Estimates for ideal, clean interfaces

{"compound": "CsCl-type YbIn(111) on top of C49 ZrSi2(001)", "method": "surrogate r²SCAN+rVV10", "work of separation (WoS) [J m-2]": 1.97}
{"compound": "Pnma Cr3C2(001) on Pnma PdSi(011)", "method": "surrogate r²SCAN+rVV10", "work of separation (WoS) [J m-2]": 3.4}
{"compound": "rutile IrO2(110) on top of cubic NbN(100)", "method": "surrogate r²SCAN+rVV10", "work of separation (WoS) [J m-2]": 3.66}
{"compound": "orthorhombic Pb3O4(100) on top of cubic Ca3SnO(110)", "method": "surrogate r²SCAN+rVV10", "work of separation (WoS) [J m-2]": 1.72}
{"compound": "cubic Laves phase ScNi2(111) on top of hexagonal TaB2(0001)", "method": "surrogate r²SCAN+rVV10", "work of separation (WoS) [J m-2]": 5.09}
{"compound": "Cmcm Pd3Te2(010) on Pm-3m TiIr3(100)", "method": "surrogate r²SCAN+rVV10", "work of separation (WoS) [J m-2]": 3.54}
{"compound": "Fm-3m ThP(100) on I-4 ZnAl2Te4(100)", "method": "surrogate r²SCAN+rVV10", "remark": "this method failed a lab check: work of separation", "work of separation (WoS) [J m-2]": 0.66}
{"compound": "α-W(111) on top of β-Ta2N(0001)", "method": "surrogate r²SCAN+rVV10", "work of separation (WoS) [J m-2]": 5.4}
{"compound": "antifluorite Rh2P(110) on top of tetragonal TaAs(103)", "method": "surrogate r²SCAN+rVV10", "work of separation (WoS) [J m-2]": 2.29}
{"compound": "TaN(10-10) [P-6m2] on top of orthorhombic RuAs2(101)", "method": "surrogate r²SCAN+rVV10", "remark": "this method failed a lab check: work of separation", "work of separation (WoS) [J m-2]": 1.36}
{"compound": "face-centered cubic Ag(110) on top of orthorhombic Cr3C2(100)", "method": "surrogate r²SCAN+rVV10", "work of separation (WoS) [J m-2]": 2.56}
{"compound": "L21 Co2FeAl(100) on top of cubic SrZrO3(100)", "method": "surrogate r²SCAN+rVV10", "remark": "this method failed a lab check: work of separation", "work of separation (WoS) [J m-2]": 2.82}